Rough figures, taken from calculations and perturbed at random

monoclinic HfO2 [P21/c], Sn on Hf's site next to Sn on Hf's site | approximate HSE06 (remark: some electrons of Sn_Hf–Sn_Hf(-4) may be the host's own; the host may rearrange around Sn_Hf–Sn_Hf(-4)) | binding energy (> 0 is attractive) for Sn<sub>Hf</sub><sup>2-</sup> + Sn<sub>Hf</sub><sup>2-</sup> -> (Sn<sub>Hf</sub>–Sn<sub>Hf</sub>)<sup>4-</sup>: -0.71 eV